These calculated values have been blurred a little, so none is exact

{"formula": "bixbyite In₂O₃", "sg": "Ia3̄, No. 206", "case": "vacancy–H defect pair (Va_O–Hᵢ)", "xc": "approximate HSE", "binding energy (positive if they attract) (Fermi level at mid-gap) [eV]": -0.93}
{"formula": "MgO", "case": "oxygen divacancy (Va_O–Va_O)", "xc": "approximate HSE", "binding energy (positive if they attract) (Fermi level at mid-gap) [eV]": 0.1}
{"formula": "monoclinic HfO₂", "case": "F–N defect pair (F_O–Nᵢ)", "xc": "approximate HSE", "remark": "F_O–N_i can rearrange into a lower defect; N_i can rearrange into a lower defect", "binding energy (positive if they attract) (F_O(+1) + N_i(-1) → F_O–N_i(0)) [eV]": 0.49}
{"formula": "monoclinic ZrO₂", "case": "Ga–Ga defect pair (Ga_Zr–Ga_Zr)", "xc": "approximate HSE", "binding energy (positive if they attract) (Ga_Zr(0) + Ga_Zr(0) → Ga_Zr–Ga_Zr(0)) [eV]": 1.35}
{"formula": "AlN", "case": "Ti–Y defect pair (Ti_Al–Y_Al)", "xc": "approximate HSE", "binding energy (positive if they attract) (Ti_Al(+1) + Y_Al(0) → Ti_Al–Y_Al(+1)) [eV]": 0.35}
{"formula": "4H-SiC", "case": "Cl–vacancy defect pair (Cl_C–Va_C)", "xc": "approximate HSE", "binding energy (positive if they attract) (Cl_C(+2) + v_C(0) → Cl_C–v_C(+2)) [eV]": 2.42}
{"formula": "GaN", "case": "Sc–F defect pair (Sc_Ga–Fᵢ)", "xc": "approximate HSE", "remark": "Sc_Ga–F_i can rearrange into a lower defect; F_i can rearrange into a lower defect", "binding energy (positive if they attract) (Fermi level at the conduction band's bottom) [eV]": 0.94}
{"formula": "Ge", "case": "Al–H defect pair (Al_Ge–Hᵢ)", "xc": "approximate HSE", "binding energy (positive if they attract) (Al_Ge(-1) + H_i(+1) → Al_Ge–H_i(0)) [eV]": 0.82}
{"formula": "alpha-Al₂O₃", "case": "Ga–Mg defect pair (Ga_Al–Mg_Al)", "xc": "approximate HSE", "binding energy (positive if they attract) (Ga_Al(0) + Mg_Al(+1) → Ga_Al–Mg_Al(+1)) [eV]": -0.07}
{"formula": "zircon-type HfSiO₄", "case": "B–La defect pair (B_Si–La_Hf)", "xc": "approximate HSE", "binding energy (positive if they attract) (between neutral defects) [eV]": 1.57}
{"formula": "low quartz (SiO₂)", "case": "As–Zr defect pair (As_Si–Zr_Si)", "xc": "approximate HSE", "binding energy (positive if they attract) (between neutral defects) [eV]": 0.13}
{"formula": "beta-Ga2O3", "sg": "C2/m", "case": "Zn on Ga's site next to interstitial H", "xc": "approximate HSE", "binding energy (positive if they attract) (Zn_Ga(-1) + H_i(+1) → Zn_Ga–H_i(0)) [eV]": 0.98}